Estimates for ideal, clean interfaces

We ran ML-predicted r²SCAN+rVV10 on Ccce AuSn4(110) on Pm-3m NbO(100) and found that its work of separation is 2.43 J/m².